A fitted model's guesses (not simulated directly)

formula	symmetry	theory	result
CsNaHf2Ag2S6	P21212, No. 18	ML-DFT-r2SCAN	hole density of states mass 1.45 m_e
NiMoAs3Ir2	P2, No. 3	ML-r2SCAN+rVV10	interband ε2 (1 eV) 30.9